Rough figures, taken from calculations and perturbed at random.

Approximate HSE06 + SOC predicts the valence band offset (In0.6875Al0.3125P relative to In0.5625Al0.4375As) for the InxAl1−xP (x = 0.6875)/InxAl1−xAs (x = 0.5625) interface grown on InP(001) to be -0.4 eV.
Note on the AlP/GaP interface grown on Al0.5Ga0.5P(001): valence band offset (AlP relative to GaP) with approximate HSE06 + SOC is about -0.6 eV.
The approximate HSE06 + SOC functional places the valence band offset (InP relative to In0.75Ga0.25As0.875P0.125) for InP/In0.75Ga0.25As0.875P0.125 on InP(001) at about -0.65 eV.
This section concerns the SrHfxSn1−xO3 (x = 0.25)/KTaO3 interface grown on SrZrO3(001), whose valence band offset (SrHf0.25Sn0.75O3 relative to KTaO3) in approximate dielectric-dependent hybrid + SOC is -0.50 eV.
In the approximate HSE06 + SOC description of the ZnS0.125Se0.375Te0.5/InP interface grown on InP(110), the valence band offset (ZnS0.125Se0.375Te0.5 relative to InP) is -0.09 eV.
In approximate HSE06 + SOC, the valence band offset (ZnS0.0625Se0.9375 relative to Zn0.4375Cd0.5625S) associated with the ZnS1−xSex (x = 0.9375)/ZnxCd1−xS (x = 0.4375) interface grown on GaAs(001) is about 0.7 eV.
The short answer is that the approximate dielectric-dependent hybrid + SOC valence band offset (β-Al0.75In0.5Ga0.75O3 relative to β-Al0.75Ga1.25O3) for the β-Al0.75In0.5Ga0.75O3/β-(AlxGa1−x)2O3 (x = 0.375) interface grown on β-Ga2O3(001) (remark: this method failed a lab check: barrier for holes) is about 0.18 eV.
Question: For β-In0.25Ga1.75O3/β-Al0.75In0.25GaO3 on β-Ga2O3(−201) (remark: this method failed a lab check: barrier for holes), what is the valence band offset (β-In0.25Ga1.75O3 relative to β-Al0.75In0.25GaO3) in approximate dielectric-dependent hybrid + SOC? Answer: 0.13 eV.
For the AlxGa1−xP (x = 0.4375)/AlAs1−xPx (x = 0.8125) interface grown on Al0.25Ga0.75P(001), approximate HSE06 + SOC gives the valence band offset (Al0.4375Ga0.5625P relative to AlAs0.1875P0.8125) as -0.04 eV.
Approximate dielectric-dependent hybrid + SOC predicts the valence band offset (PbSnO3 relative to BaZr0.5Sn0.5O3) for the PbSnO3/BaZrxSn1−xO3 (x = 0.5) interface grown on BaSnO3(001) to be 0.70 eV.
If you need the valence band offset (AlAs0.5P0.5 relative to Al0.125Ga0.875P) for the AlAs1−xPx (x = 0.5)/AlxGa1−xP (x = 0.125) interface grown on AlP(001), approximate HSE06 + SOC gives about -0.12 eV.
For the AlxGa1−xSb (x = 0.375)/AlSb interface grown on GaSb(001), approximate HSE06 + SOC gives the valence band offset (Al0.375Ga0.625Sb relative to AlSb) as about 0.5 eV.
For the Zn0.8125Cd0.1875S0.25Se0.75/Si1−xGex (x = 0.875) interface grown on GaAs(110), the valence band offset (Zn0.8125Cd0.1875S0.25Se0.75 relative to Si0.125Ge0.875) expected from approximate HSE06 + SOC is about -1.36 eV.
We report the approximate HSE06 + SOC valence band offset (Hg0.5625Mg0.4375S relative to Hg0.25Mg0.75S) for the HgxMg1−xS (x = 0.5625)/HgxMg1−xS (x = 0.25) interface grown on Hg0.25Mg0.75S(001) as about 0.47 eV.
Note that the approximate HSE06 + SOC valence band offset (AlAs0.75Sb0.25 relative to GaAs0.875Sb0.125) for the AlAs1−xSbx (x = 0.25)/GaAs1−xSbx (x = 0.125) interface grown on GaAs(001) is about -0.42 eV.
